Estimated by a model fitted to DFT

Compound; Case; Functional; Binding energy ((B_C–Clᵢ)⁰ formed from B_C⁻ + Clᵢ⁺, energy released on pairing) [eV]
β-carborundum; nearest-neighbor B_C–Clᵢ pair; ML-HSE06; 1.59